Machine-learning estimates for possibly hypothetical materials

Compound  Symmetry  Method  net spin moment [μ_B/atom]
SbTcI  #12  ML-r2SCAN+rVV10  0.000